# Neural-network predictions for materials that may not exist

[ML-r²SCAN+rVV10] amorphous Ni77B23 oxide (remark: a learned potential made the glass): density = 4.73 g/cm³
[ML-r²SCAN+rVV10] Ca–Ga–Hf–O glass (18 at.% Ca, 15.1 at.% Ga, 8.8 at.% Hf and 58.2 at.% O) (remark: a learned potential made the glass): density = 5.22 g/cm³
[ML-r²SCAN+rVV10] Si–Hf–O–N glass (32.3 at.% Si, 7.6 at.% Hf, 21.1 at.% O and 39.1 at.% N) (remark: a learned potential made the glass): density = 4.29 g/cm³
[ML-r²SCAN+rVV10] Sc–Y–O glass (33.6 at.% Sc, 6.4 at.% Y and 60 at.% O) (remark: a learned potential made the glass): density = 4.10 g/cm³
[ML-r²SCAN+rVV10] amorphous Ta58Ni38B4 oxide (remark: a learned potential made the glass): density = 7.18 g/cm³
[ML-r²SCAN+rVV10] amorphous As35Sb16In16Te33 (remark: a learned potential made the glass): density = 5.72 g/cm³
[ML-r²SCAN+rVV10] amorphous Zn52Al30Mg18 oxide (remark: a learned potential made the glass): density = 4.22 g/cm³
[ML-DFT (r2SCAN)] amorphous Ni55B45 (remark: a learned potential made the glass): density = 7.33 g/cm³
[ML-r²SCAN+rVV10] amorphous Fe71Hf29 oxide (remark: a learned potential made the glass): density = 6.83 g/cm³
[ML-r²SCAN+rVV10] amorphous Si68Ir24B8 oxynitride with 13% N (remark: a learned potential made the glass): density = 3.65 g/cm³
[ML-DFT (r2SCAN)] glassy ZrYW (atomic ratio Zr:Y:W = 58:21:21) (remark: a learned potential made the glass): density = 7.79 g/cm³
[ML-r²SCAN+rVV10] Hf–Al–O–N glass (30 at.% Hf, 7.5 at.% Al, 45 at.% O and 17.5 at.% N) (remark: a learned potential made the glass): density = 8.88 g/cm³
[ML-r²SCAN+rVV10] Al–Ti–Ta–O glass (14.4 at.% Al, 11.3 at.% Ti, 8.6 at.% Ta and 65.7 at.% O) (remark: a learned potential made the glass): density = 4.96 g/cm³
[ML-r²SCAN+rVV10] Nb–Ti–Te–Zr–O glass (10.4 at.% Nb, 7.9 at.% Ti, 7 at.% Te, 6.3 at.% Zr and 68.4 at.% O) (remark: a learned potential made the glass): density = 4.78 g/cm³
[ML-DFT (r2SCAN)] glassy TiMg (atomic ratio Ti:Mg = 59:41) (remark: a learned potential made the glass): density = 3.23 g/cm³
[ML-DFT (r2SCAN)] glassy FeCoP (atomic ratio Fe:Co:P = 76:16:8) (remark: a learned potential made the glass): density = 7.60 g/cm³